Surrogate-model predictions

crystal  method  remark  work of separation [J/m²]
P-3m1 SrMg2Sb2(0001) on R-3m KLuS2(0001)  ML-estimated r2SCAN+rVV10  -  0.2
NbSb₂(201̄) (C2/m) on Sr₃P₂O₈(011̄2) (R3̄m)  ML-estimated r2SCAN+rVV10  this method failed a lab check: work of separation  0.5
W₂C(010) (Pbcn) on PtTe(0001) (R3̄m)  ML-estimated r2SCAN+rVV10  -  2.2
Os(0001) bonded to CaSnO₃(001)  ML-estimated r2SCAN+rVV10  this method failed a lab check: a work of adhesion's change between two substrates  2.1
Fm-3m La(100) on Pnma NiSi(011)  ML-estimated r2SCAN+rVV10  -  3.1
Ti₃Al(0001) (P6₃/mmc) on CuAlSe₂(103) (I4̄2d)  ML-estimated r2SCAN+rVV10  this method failed a lab check: work of separation  2.3
NbN(100) (Fm3̄m) on SrSn(010) (Cmcm)  ML-estimated r2SCAN+rVV10  -  0.9
Ag(001) on MoSi2(110) (molybdenum disilicide structure)  ML-estimated r2SCAN+rVV10  this method has passed no lab check, and failed one on pairs that react  2.2
P4/nmm BiOI(001) on Cmcm Sr3Sn2O7(100)  ML-estimated r2SCAN+rVV10  -  0.3
Pnma Ir2Si(010) on Pnma LaCrO3(100)  ML-estimated r2SCAN+rVV10  this method failed a lab check: work of separation  2.1
R-3m Sb(0001) on R-3m YOF(01-12)  ML-estimated r2SCAN+rVV10  this method failed a lab check: work of separation  0.3
PrCd(110) (Pm3̄m) on Tb₂O₂Te(103) (I4/mmm)  ML-estimated r2SCAN+rVV10  this method failed a lab check: work of separation  1.4
NbO(100) (Pm3̄m) on YPt₃(100) (Pm3̄m)  ML-estimated r2SCAN+rVV10  -  5.1
Rb₂S₃(010) (Cmc2₁) on K₃AuO(110) (Pm3̄m)  ML-estimated r2SCAN+rVV10  -  0.4
CoSn₂(100) (I4/mcm) on SrH₂(011) (Pnma)  ML-estimated r2SCAN+rVV10  this method failed a lab check: work of separation  0.8
LiAlSi(100) (F4̄3m) on CuFeO₂(011̄2) (R3̄m)  ML-estimated r2SCAN+rVV10  -  1.6